Crystal; Symmetry; Method; E_vac − EF [eV]
H₃Tc₂W₂(010) slab; Pbam; ML-DFT (r2SCAN); 4.35
NSe₄SrV₃(001) slab; P2/m; ML-DFT (r2SCAN); 2.18